Learned estimates of DFT results for materials that may not exist:

Calculations on a PtBi/BP(110) Schottky junction with ML-r2SCAN meta-GGA yield an interface energy of 1.34 J/m².

With ML-r2SCAN meta-GGA, we obtain for a PdBi2/c-BN(001) Schottky junction an interface energy of 5.05 J/m².

Calculations on a NbCr2/InGaAs2(001) Schottky junction with ML-r2SCAN meta-GGA yield an interface energy of 0.56 J/m².

With ML-r2SCAN meta-GGA, we obtain for a V2AlC/GaN(0001) Schottky junction an interface energy of -0.12 J/m².